Approximate values: calculated results with some random noise added.

If approximate HSE06 hybrid DFT is used for a H interstitial complexed with Ta substituting for W (H(i)–Ta(W)) in 2H-WS2 (P63/mmc), the resulting binding energy (positive if they attract) (between neutral defects) is 1.33 eV.
With exchange and correlation described by approximate HSE06 hybrid DFT, the binding energy (positive if they attract) (between neutral defects) for a S substitutional complexed with an Al substitutional (S(C)–Al(C)) in cubic C (Fd-3m) is about 3.8 eV.
Within the approximate HSE06 hybrid DFT approximation, the binding energy (positive if they attract) (between neutral defects) for W on Hf's site next to a vacancy of Hf in HfZrO4 (Pc, an ordered alloy) (remark: W_Hf–v_Hf can rearrange into a lower defect; v_Hf(0) can rearrange into a lower defect; the host may rearrange around v_Hf(0); v_Hf can rearrange into a lower defect; a level of W_Hf–v_Hf may be missing) takes the value about 4.30 eV.
Approximate HSE06 hybrid DFT binding energy (positive if they attract) (between neutral defects) for Zr substituting for In complexed with Si substituting for In (Zr(In)–Si(In)) in c-In2O3: about -0.33 eV.
As for an O vacancy complexed with Si substituting for Ga (V(O)–Si(Ga)) in monoclinic indium gallium zinc oxide (InGaZnO4) (P2/m, long-range-ordered alloy), the binding energy (positive if they attract) (between neutral defects) with approximate HSE06 hybrid DFT comes out at 0.5 eV.
Result for Zr substituting for Al complexed with Hf substituting for Al (Zr(Al)–Hf(Al)) in alpha-Al2O3 (R-3c), approximate HSE06 hybrid DFT level, binding energy (positive if they attract) (between neutral defects): about 1.91 eV.
Approximate HSE06 hybrid DFT | a Sn vacancy complexed with Y substituting for Sn (V(Sn)–Y(Sn)) in α-SnO (P4/nmm) | binding energy (positive if they attract) (between neutral defects) | about 1.09 eV
Approximate HSE06 hybrid DFT | Be on Si's site next to P on Si's site in 4H-SiC (P63mc) | binding energy (positive if they attract) (between neutral defects) | 2.97 eV
What does approximate HSE06 hybrid DFT give for the binding energy (positive if they attract) (between neutral defects) of Cl substituting for O complexed with C substituting for O (Cl(O)–C(O)) in alpha-Al2O3 (R-3c)? about 5.4 eV.
Based on approximate HSE06 hybrid DFT, the binding energy (positive if they attract) (between neutral defects) for an O vacancy complexed with an Al vacancy (V(O)–V(Al)) in theta-Al2O3 is estimated at 7.07 eV.
Checked the approximate HSE06 hybrid DFT binding energy (positive if they attract) (between neutral defects) for a C interstitial complexed with a Zn substitutional (C(i)–Zn(Si)) in diamond cubic Si (remark: Zn_Si–C_i(0) can rearrange into a lower defect; Zn_Si–C_i(0) has rearranged away from the named sites; the host may rearrange around Zn_Si–C_i(0); Zn_Si–C_i can rearrange into a lower defect) and got about 2.2 eV.
We consider Se substituting for P complexed with Be substituting for In (Se(P)–Be(In)) in zinc-blende InP (F-43m), for which the approximate HSE06 hybrid DFT binding energy (positive if they attract) (between neutral defects) is about 2.34 eV.
